Surrogate-model predictions

monoclinic hafnium oxide [P21/c], Na–O defect pair (Na(Hf)–O(i)) by ML-DFT-HSE06 (remark: shallow levels aren't counted) -> transition level above valence band (+1/0) 1.03 eV
4H-SiC [P63mc], Cr on C's site next to interstitial N by ML-DFT-HSE06 (remark: shallow levels aren't counted) -> transition level above valence band (0/-1) 2.31 eV
aluminum nitride, As–Zr defect pair (As(N)–Zr(Al)) by ML-predicted DFT-HSE06 (remark: shallow levels aren't counted) -> transition level above valence band (+4/+3) 0.14 eV
gallium nitride, N–Ni defect pair (N(i)–Ni(i)) by ML-estimated DFT-HSE06 (remark: shallow levels aren't counted) -> transition level above valence band (+1/0) 1.94 eV
α-alumina [R-3c], C–vacancy defect pair (C(O)–v(Al)) by surrogate DFT-HSE06 (remark: shallow levels aren't counted) -> transition level above valence band (-4/-5) 5.64 eV
β-silicon nitride, Li–Re defect pair (Li(Si)–Re(Si)) by ML-predicted DFT-HSE06 (remark: shallow levels aren't counted) -> transition level above valence band (-1/-2) 2.59 eV
HfZrO4 [Pc], C on Hf's site next to Si on Zr's site, an ordered alloy by estimated DFT-HSE06 (remark: shallow levels aren't counted) -> transition level above valence band (-2/-4) 4.99 eV
α-quartz SiO2 [P3221], Ga on Si's site next to Te on O's site by estimated DFT-HSE06 (remark: shallow levels aren't counted) -> transition level above valence band (0/-1) 3.54 eV
zinc oxide, Ca–Na defect pair (Ca(Zn)–Na(Zn)) by ML-predicted DFT-HSE06 (remark: shallow levels aren't counted) -> transition level above valence band (0/-1) 0.15 eV